PtSnGeO6 (space group P42nm) (at 300 K) was studied in ML-r2SCAN+U, where its median lifetime of heat-carrying phonons equals 20.7 ps.
Within ML-hybrid DFT (HSE06), Cs2BiClO6 (space group R-3) is found to have an estimated Eg (direct) of 4.21 eV.
Th3La3Pd4 (space group Amm2) was studied in ML-DFT (r2SCAN), where its R at λ = 550 nm equals 61.9 %.
Sn2IrGe2 (space group P4/mbm) was studied in ML-DFT (r2SCAN), where its colour parameter L* equals 80.6.
NaCu3HI4Cl4 (space group Cm) was studied in ML-r2SCAN+rVV10, where its density of states effective mass of holes equals 3.48 m0.
a-Ta23.8Ti5.6O70.6 was studied in ML-r2SCAN+rVV10 (remark: a learned potential made the glass), where its mean bond length equals 1.949 angstrom.
Within ML-r2SCAN+U, LiNiCrF6 (space group P-31c) is found to have a Curie–Weiss temperature of -19 K.
GaTa2Se4 (space group Pmm2) was studied in ML-r2SCAN+rVV10, where its calculated density equals 8.01 g/cm³.
MgP2 (space group Fmmm) was studied in ML-hybrid DFT (HSE06), where its estimated band-gap energy (incl. SOC) equals 1.44 eV.
Within ML-DFT (r2SCAN), Ca4Pd2Zn3 (space group C2/m) is found to have a solar absorptivity of the opaque material of 31.1 %.
Within ML-hybrid DFT (HSE06), K2ZrSi6O15 (space group R3) is found to have an estimated Eg (direct) of 7.01 eV.
ScMg2AgSn (space group I4mm) was studied in ML-DFT (r2SCAN), where its Poisson's ratio σ equals 0.306.